{"compound": "NbSeCl3", "space_group": "P2/c", "system": "S at the Cl position", "method": "ML-r2SCAN+rVV10 with HSE06 band edges", "remark": "further charges may be stable", "acceptor level (0/−1) above E_v [eV]": 0.90}
{"compound": "Lu2VFe5Te6Cl2O23", "space_group": "Cc", "method": "ML-r2SCAN+U", "shear modulus μ [GPa]": 33.0}
{"compound": "CrAs3O9", "space_group": "P-6c2", "method": "ML-r2SCAN+U", "shear modulus μ [GPa]": 29.0}
{"compound": "amorphous ZrO2 with a largely disordered La3Ru overlayer", "method": "ML-r2SCAN meta-GGA", "remark": "a learned potential made the glass", "ideal work of separation with unrelaxed surfaces [J/m2]": 4.20}